At the ML-DFT-r2SCAN level, the Ti(B) alloy at 700 K shows a Gibbs free energy of grain boundary segregation of -0.4 eV. According to ML-DD-r2SCANH with spin-orbit coupling, CaThRe2Pt2O14 [Cc, no. 9] has an estimated energy gap of 3.0 eV. At the ML model of the study of adsorption in HSE06 (starting from r2SCAN's structures) level, a V2AlC(10-10) slab [P63/mmc, no. 194] shows an oxygen adsorption energy calculated with the HSE06 hybrid functional of -1.9 eV. According to ML-DFT-r2SCAN, ScGa2/BeTe(110) has an energy per unit interface area of 0.3 J m-2. According to ML-r2SCAN+U, HfF3 [I-4, no. 82] (remark: without LO-TO splitting) has a highest Γ-point phonon frequency of 561 cm⁻¹. At the ML-DFT-r2SCAN level, Mg3BeZn3Cu6 [R-3m, no. 166] shows a modulus of rigidity of 44 GPa. At the ML-r2SCAN+rVV10 level, bilayer BaPSe3 (remark: this method failed a lab check) shows a work of adhesion (Wad) of 0.25 J m-2. At the ML-DFT-r2SCAN level, ordered Hf0.5Zr0.5Sc2Si4Pd4 [R3m, no. 160] shows a modulus of rigidity of 63 GPa. At the ML model of a learned potential level, amorphous Mg0.44Si0.31Al0.25O1.44 shows a dens. of 2.7 g/cm3. According to ML-r2SCAN+rVV10, Y4BiTe2Se [P2/m, no. 10] has a modulus of rigidity of 37 GPa. At the ML-r2SCAN+rVV10 with HSE06 band edges level, a NbPd3(001)/TeO2(100) Schottky contact (remark: this method failed a lab check) shows a φBn of 1.7 eV. At the ML-r2SCAN+U level, NbCu4AsO7 [C2/m, no. 12] shows a formation energy from the elements of -1.4 eV per atom.